Estimates for ideal, clean interfaces

formula, theory, remark, ideal work of separation [J/m²]
Hf2S (0001) with a MoSi2 (110) overlayer, surrogate r2SCAN+rVV10, -, 4.14
Sc4C3 (100) with a Ru2Si (010) overlayer, surrogate r2SCAN+rVV10, this method failed a lab check: work of separation, 3.24
YRh2 (111) with a Be (0001) overlayer, surrogate r2SCAN+rVV10, -, 3.12
F-43m InP(100) on Pnma SrSnO3(101), surrogate r2SCAN+rVV10, -, 1.43